Approximate values from a learned model for real and hypothetical materials (not first-principles results):

compound; symmetry; system; theory; remark; result
HfN (100)/BaS (100), coincidence cell 2; -; -; ML-r2SCAN+rVV10 with HSE06 band edges; this method failed a lab check; E_c − E_F at the interface -0.03 eV
Al5Ga5Se6S9; P1, triclinic; -; ML-QSGW; -; estimated E_g 4.31 eV
HfZr7Cu8; Fm-3m; Cu migration by the vacancy mechanism, path: the easiest; ML-r2SCAN on a learned potential's paths; -; migration barrier 0.81 eV
Fe2VSe3; P2_1/m, monoclinic; Fe–V exchange defect, charge: 0; ML-r2SCAN+rVV10; -; close anti-site pair energy 0.67 eV